Calculated results with some random noise added

crystal & symmetry & system & theory & remark & result \\
\hline
low quartz (silica) & - & S–S complex (S$_\text{O}$–S$_\text{O}$) & approximate DFT-HSE06 & - & complex binding energy (positive if bound) for neutral defects -0.01 eV \\
gallium nitride (GaN) & - & H–Mg complex (H$_\text{i}$–Mg$_\text{Ga}$) & approximate DFT-HSE06 & - & complex binding energy (positive if bound) for neutral defects 4.24 eV \\
3C-silicon carbide & F-43m & vacancy–B complex (V$_\text{C}$–B$_\text{Si}$) & approximate DFT-HSE06 & - & complex binding energy (positive if bound) for E$_{F}$ at the VBM 1.69 eV \\
monoclinic hafnia & - & Mg–La complex (Mg$_\text{Hf}$–La$_\text{Hf}$) & approximate DFT-HSE06 & the host may rearrange around La_Hf–Mg_Hf(+2); the host may rearrange around La_Hf(+2); the host may rearrange around Mg_Hf(+2) & complex binding energy (positive if bound) for Fermi level at the host's own trapped hole's level 0.41 eV \\
α-Al2O3 & R-3c & vacancy of O next to a vacancy of O & approximate DFT-HSE06 & - & complex binding energy (positive if bound) for V$_\text{O}^{0}$ + V$_\text{O}^{0}$ ⇌ (V$_\text{O}$-V$_\text{O}$)$^{0}$ 0.35 eV \\
silicon (Si) & - & Te–Sb complex (Te$_\text{Si}$–Sb$_\text{Si}$) & approximate DFT-HSE06 & - & complex binding energy (positive if bound) for Sb$_\text{Si}^{1+}$ + Te$_\text{Si}^{1+}$ ⇌ (Sb$_\text{Si}$-Te$_\text{Si}$)$^{2+}$ -0.35 eV \\